Tc3Fe13 (space group Amm2) by ML-r2SCAN meta-GGA => atomic volume 12 Å³/atom